yttrium lanthanum germanide (YLaGe$_{10}$) [Pmmm] by ML-r²SCAN => imaginary part of the interband dielectric function at 0.5 eV 84
LiSc$_8$Al$_4$PN$_{14}$ [Pmm2] by ML-r2SCAN+rVV10 => cohesive energy E$_c$ 6.1 eV atom⁻¹